YAl3Te6 (P2/m) by ML-r2SCAN+rVV10 -> electron effective mass 0.51 m₀
trigonal K3LaBi2O6 (P-3m1) by ML-r2SCAN -> electron effective mass 1.18 m₀
triclinic NaNi2CoO4 (P-1) by ML-r2SCAN+U -> electron effective mass 2.01 m₀
B18H17ClFNOS (P21) by ML-r2SCAN+rVV10 -> electron effective mass 6.7 m₀
hexagonal yttrium scandate (YScO3) (P6_3/mmc) by ML-r2SCAN -> electron effective mass 0.96 m₀
CsRb2BSe3 (Pmmn) by ML-r2SCAN+rVV10 -> electron effective mass 1.40 m₀
ZnGaFe2S5 (P212121) by ML-r2SCAN -> electron effective mass 6.2 m₀
orthorhombic SnMg2MnPo4 (Cmcm) by ML-r2SCAN+rVV10 -> electron effective mass 0.42 m₀
CsWH2I8 (P-1) by ML-r2SCAN+U+rVV10 -> electron effective mass 1.36 m₀
rhombohedral PuAlV3CrO12 (R-3m) by ML-r2SCAN -> electron effective mass 12.2 m₀
KOs2RbBr6 (R3) by ML-r2SCAN+rVV10 -> electron effective mass 3.7 m₀
CsBaHgF6 (P3m1) by ML-r2SCAN -> electron effective mass 18.7 m₀
trigonal KSb(AsO4)2 (P-3) by ML-r2SCAN -> electron effective mass 0.63 m₀
triclinic Na2Li2Mo5O17 (P-1) by ML-r2SCAN -> electron effective mass 12.4 m₀
tetragonal NiIn4I6 (P4/mnc) by ML-r2SCAN+rVV10 -> electron effective mass 0.83 m₀
C16H12ZrN2O4 (P-1) by ML-r2SCAN+rVV10 -> electron effective mass 6.8 m₀